Predictions of a model fitted to DFT for materials that may not exist (not first-principles results).

At the ML-r2SCAN+rVV10 level, non-crystalline Ge0.32As0.34Se0.34 (remark: a learned potential made the glass) shows an E-modulus of 30 GPa. According to ML-r2SCAN+rVV10, non-crystalline Si–N (57 at.% Si and 43 at.% N, mass density 2.685 g cm⁻³) (remark: a learned potential made the glass) has an E-modulus of 191 GPa. At the ML-r2SCAN+rVV10 level, amorphous In75Ge18Mg7 oxide (remark: a learned potential made the glass) shows an E-modulus of 104 GPa. At the ML-r2SCAN+rVV10 level, amorphous Si44As19Se37 (remark: a learned potential made the glass) shows an E-modulus of 33 GPa. According to ML-r2SCAN+rVV10, amorphous Sb15Ge28Te51Se6 (remark: a learned potential made the glass) has an E-modulus of 24 GPa. At the ML-r2SCAN+rVV10 level, amorphous Si41H59 at 1.683 g/cm³ (remark: a learned potential made the glass) shows an E-modulus of 36 GPa. At the ML-r²SCAN level, a-Co0.33Ni0.31B0.24P0.12 (remark: a learned potential made the glass; the modulus is about 15% above a fully relaxed glass's) shows an E-modulus of 165 GPa. At the ML-r2SCAN+rVV10 level, amorphous Te62Al22Ca16 oxynitride with 50% N (remark: a learned potential made the glass) shows an E-modulus of 55 GPa. According to ML-r2SCAN+rVV10, amorphous Si55H45 at 1.882 g/cm³ (remark: a learned potential made the glass) has an E-modulus of 56 GPa. According to ML-r2SCAN+rVV10, non-crystalline Ga0.04Sb0.96 (remark: a learned potential made the glass) has an E-modulus of 32 GPa. At the ML-r2SCAN+rVV10 level, non-crystalline Ge0.62Si0.08P0.1S0.2 (remark: a learned potential made the glass) shows an E-modulus of 66 GPa. At the ML-r2SCAN+rVV10 level, amorphous C49Si51 at 2.225 g/cm³ (remark: a learned potential made the glass) shows an E-modulus of 170 GPa. According to ML-r2SCAN+rVV10, non-crystalline Si0.71Sr0.17Y0.12O1.77 (remark: a learned potential made the glass) has an E-modulus of 68 GPa. According to ML-r2SCAN+rVV10, non-crystalline Nb0.19Ge0.07Se0.74 (remark: a learned potential made the glass) has an E-modulus of 21 GPa. At the ML-r2SCAN+rVV10 level, non-crystalline Sc0.57Ta0.43O1.93 (remark: a learned potential made the glass) shows an E-modulus of 119 GPa. At the ML-r2SCAN+rVV10 level, non-crystalline Ge0.06Sb0.44Se0.5 (remark: a learned potential made the glass) shows an E-modulus of 21 GPa. According to ML-r2SCAN+rVV10, non-crystalline Zn0.4Hf0.36Ga0.24O1.48 (remark: a learned potential made the glass) has an E-modulus of 114 GPa. According to ML-r2SCAN+rVV10, a-Hf0.74In0.26 (remark: a learned potential made the glass) has an E-modulus of 92 GPa. According to ML-r2SCAN+rVV10, non-crystalline Si0.62Sr0.38O1.62 (remark: a learned potential made the glass) has an E-modulus of 62 GPa. According to ML-r2SCAN+rVV10, non-crystalline Sn0.79Zn0.16Ga0.05O1.81 (remark: a learned potential made the glass) has an E-modulus of 125 GPa. According to ML-r2SCAN+rVV10, non-crystalline Hf0.54Si0.39Ta0.07O2.035 (remark: a learned potential made the glass) has an E-modulus of 100 GPa. At the ML-r2SCAN+rVV10 level, non-crystalline In0.25Ga0.23Ge0.15Te0.37 (remark: a learned potential made the glass) shows an E-modulus of 40 GPa. At the ML-r2SCAN+rVV10 level, non-crystalline Ga0.88Zn0.12O1.44 (remark: a learned potential made the glass) shows an E-modulus of 112 GPa. According to ML-r2SCAN+rVV10, non-crystalline Ti0.87Nb0.13O2.06 (remark: a learned potential made the glass) has an E-modulus of 117 GPa.